Estimated by a model fitted to DFT

Formula  Method  Remark  Result
P63mc CdBr2(0001) on F-43m ZnS(111)B  ML-r2SCAN+rVV10  -  ideal work of separation (W_sep) 0.24 J m-2
NiGe(101) on top of Ru5Si3(100)  ML-r2SCAN+rVV10  -  ideal work of separation (W_sep) 3.91 J m-2
ZrMo2(110) on top of La2TiO5(001)  ML-r2SCAN+rVV10  this method failed a lab check: work of separation  ideal work of separation (W_sep) 2.4 J m-2
ZrC(100) on top of rhombohedral LaAlO3(01-12)  ML-r2SCAN+rVV10  this method failed a lab check: work of separation  ideal work of separation (W_sep) 1.08 J m-2
P4/mmm FePt(101) on Ccce AuSn4(010)  ML-r2SCAN+rVV10  -  ideal work of separation (W_sep) 2.44 J m-2
Be(0001)/TiB(101) (FeB type)  ML-r2SCAN+rVV10  this method has passed no lab check, and failed one on pairs that react  separation work 3.23 J m-2
Cs2HgO2(101) on top of SnSe(100) (Pnma)  ML-r2SCAN+rVV10  -  ideal work of separation (W_sep) 0.23 J m-2
Cr(110)/C(110) (diamond structure)  ML-r2SCAN+rVV10  this method failed its lab check  separation work 5.85 J m-2
K(100) on top of Ti2O(01-11)  ML-r2SCAN+rVV10  -  ideal work of separation (W_sep) 0.58 J m-2
W(110)/TaN-terminated TaN(0001) (ε-TaN structure)  ML-r2SCAN+rVV10  this method has passed no lab check, and failed one on pairs that react  separation work 3.96 J m-2
Ba2SnO4(001) on top of rhombohedral CuAlO2(01-12)  ML-r2SCAN+rVV10  -  ideal work of separation (W_sep) 0.83 J m-2
Hf(0001) on top of Gd3GaO6(110)  ML-r2SCAN+rVV10  this method failed a lab check: work of separation  ideal work of separation (W_sep) 2.3 J m-2